{"formula": "Ba3Mg2In4", "sg": "C2/m", "xc": "ML-r2SCAN", "bulk modulus [GPa]": 29.0}
{"formula": "Sr8In6Ag2Sn2Pt", "sg": "C2", "xc": "ML-r2SCAN", "bulk modulus [GPa]": 37.2}
{"formula": "Sm4Au3In", "sg": "Pmm2", "xc": "ML-r2SCAN", "bulk modulus [GPa]": 75}
{"formula": "KTiGaMo2O10", "sg": "P2_1", "xc": "ML-r2SCAN", "bulk modulus [GPa]": 39.8}
{"formula": "LiHf4Ti3B3N4", "sg": "P-3", "xc": "ML-r2SCAN", "bulk modulus [GPa]": 195}
{"formula": "LuSc3B2", "sg": "P6/mmm", "xc": "ML-r2SCAN", "bulk modulus [GPa]": 87}
{"formula": "Ba3Ti15C6O11", "sg": "C2/m", "xc": "ML-r2SCAN", "bulk modulus [GPa]": 161}
{"formula": "NaSb3O8", "sg": "C2/m", "xc": "ML-r²SCAN+rVV10", "bulk modulus [GPa]": 113}
{"formula": "ZrMnFeP2", "sg": "I-4m2", "xc": "ML-r2SCAN", "bulk modulus [GPa]": 195}
{"formula": "Nb5In2C3", "sg": "R-3m", "xc": "ML-r2SCAN", "bulk modulus [GPa]": 186}
{"formula": "Al7GaHg4S16", "sg": "Pc", "xc": "ML-r²SCAN+rVV10", "bulk modulus [GPa]": 44.4}
{"formula": "RaPO3", "sg": "P6_3/mmc", "xc": "ML-r2SCAN", "bulk modulus [GPa]": 62}
{"formula": "Zr4PbN2", "sg": "Cmcm", "xc": "ML-r2SCAN", "bulk modulus [GPa]": 158}
{"formula": "LiIr3Si2", "sg": "P2_1/m", "xc": "ML-r2SCAN", "bulk modulus [GPa]": 213}
{"formula": "AcYPa2O8", "sg": "C2", "xc": "ML-r2SCAN", "bulk modulus [GPa]": 177}
{"formula": "PdAu2Sn6", "sg": "C2/m", "xc": "ML-r2SCAN", "bulk modulus [GPa]": 74}
{"formula": "MoRuCa8", "sg": "Pmma", "xc": "ML-r2SCAN", "bulk modulus [GPa]": 23.2}
{"formula": "LaHO", "sg": "F-43m", "xc": "ML-r2SCAN", "bulk modulus [GPa]": 105}
{"formula": "CsRu(CN)3", "sg": "Fm-3m", "xc": "ML-r²SCAN+rVV10", "bulk modulus [GPa]": 104}
{"formula": "RhNiZn2", "sg": "I4/mmm", "xc": "ML-r2SCAN", "bulk modulus [GPa]": 181}
{"formula": "Na3Sr3GaN4", "sg": "P6_3mc", "xc": "ML-r²SCAN+rVV10", "bulk modulus [GPa]": 63}
{"formula": "MgBAg2Al2", "sg": "R-3m", "xc": "ML-r2SCAN", "bulk modulus [GPa]": 94}
{"formula": "SrThGe4", "sg": "I-4m2", "xc": "ML-r2SCAN", "bulk modulus [GPa]": 68}
{"formula": "Tm3Sc9CrCo3S2O6", "sg": "P3m1", "xc": "ML-r2SCAN", "bulk modulus [GPa]": 128}